Surrogate-model predictions for possibly hypothetical materials:

With ML-r2SCAN, we obtain for the (31-2) surface of KLa18SmNb4O42 [C2/m] (from the bulk band edges) (remark: 4f levels left out) a valence band maximum below the vacuum level of 5.30 eV.
With ML-HSE06, we obtain for the (021) surface plane of Hg10K2Br11Cl11 [P2/c] (from the bulk band edges) a valence band maximum below the vacuum level of 7.57 eV.
Calculations on the (100) surface of BiZn2VO6 [Cmcm] (from the bulk band edges) with ML-r2SCAN yield a valence band maximum below the vacuum level of 7.00 eV.
With ML-HSE06, we obtain for the (10-10) surface plane of TlBeLa3O7 [P63] (from the bulk band edges) a valence band maximum below the vacuum level of 6.04 eV.